Estimated by a model fitted to DFT

Ni(111) on BaO-ended BaSnO3(001) (cubic perovskite structure) / surrogate r²SCAN+rVV10 (remark: this method failed a lab check: a work of adhesion's change between two substrates) / ideal work of separation 0.84 J m⁻²
fcc Au(110) on hexagonal Zr3Al3C5(0001) / surrogate r²SCAN+rVV10 / ideal work of separation 2.85 J m⁻²
kagome CoSn(10-10) on orthorhombic CsPbBr3(010) / surrogate r²SCAN+rVV10 (remark: this method failed a lab check: work of separation) / ideal work of separation 0.85 J m⁻²
hexagonal Ba4Ta2O9(0001) on rhombohedral B6P(0001) / surrogate r²SCAN+rVV10 / ideal work of separation 0.5 J m⁻²
orthorhombic SrRuO3(100) on L21 Co2FeAl(110) / surrogate r²SCAN+rVV10 / ideal work of separation 2.52 J m⁻²
Im-3m Fe(110) on R-3 Y6WO12(01-12) / surrogate r²SCAN+rVV10 (remark: this method failed a lab check: work of separation) / ideal work of separation 1.21 J m⁻²
fcc Pd(100) on orthorhombic Cu2SnTe3(121) / surrogate r²SCAN+rVV10 / ideal work of separation 2.51 J m⁻²
I4/m Nb5Te4(110) on P4/mbm Mo3B2(110) / surrogate r²SCAN+rVV10 / ideal work of separation 2.33 J m⁻²
fcc Pb(111) on orthorhombic CaAg(111) / surrogate r²SCAN+rVV10 / ideal work of separation 1.26 J m⁻²
perovskite Ti3AlC(100) on tetragonal InGaP2(001) [zincblende (100)] / surrogate r²SCAN+rVV10 (remark: this method failed a lab check: work of separation) / ideal work of separation 2.76 J m⁻²
cubic Nb3Sn(100) on MAX-phase Zr2InN(0001) / surrogate r²SCAN+rVV10 / ideal work of separation 3.6 J m⁻²
Mg(0001) on ThO2(111) (fluorite structure) / surrogate r²SCAN+rVV10 (remark: this method failed a lab check: a work of adhesion's change between two substrates) / ideal work of separation 0.54 J m⁻²
orthorhombic RuAs2(010) on cubic BaZrO3(110) / surrogate r²SCAN+rVV10 / ideal work of separation 0.82 J m⁻²
cubic TiN(100) on wurtzite CuI(10-10) / surrogate r²SCAN+rVV10 (remark: this method failed a lab check: work of separation) / ideal work of separation 0.58 J m⁻²
I41md NbAs(101) on Cmcm CaSO4(100) / surrogate r²SCAN+rVV10 (remark: this method failed a lab check: work of separation) / ideal work of separation 0.81 J m⁻²
P-62m Pd2Si(10-10) on Pnma BaH2(011) / surrogate r²SCAN+rVV10 (remark: this method failed a lab check: work of separation) / ideal work of separation 1.62 J m⁻²